zirconium [No. 194], isolated Se solute atom
functional: ML-r²SCAN
enthalpy of solution from the pure element: -1.16 eV

FrTlCl2 [P4/mmm]
functional: ML-r²SCAN+rVV10
effective mass of electrons: 0.42 m_0

VCoMo3P7Rh3 [No. 12]
functional: ML-r²SCAN+rVV10
ΔE_f: -0.67 eV/atom

amorphous Si56K44 oxide
functional: ML-r²SCAN with HSE06's shift
remark: a learned potential made the glass; this method failed a lab check
predicted E_Tauc: 5.66 eV

β-tungsten, isolated Cr solute atom
functional: ML-r²SCAN
enthalpy of solution from the pure element: 0.40 eV

ZrC2O4 [Pbcm]
functional: ML-PBE0
static dielectric constant ε_0: 8.4

amorphous SiYMgOx (Si:Y:Mg = 77:14:9)
functional: ML-r²SCAN
remark: a learned potential made the glass
ε_s: 5.89

CsTa3S6 [No. 193]
functional: ML-r²SCAN
predicted E_g: 0.00 eV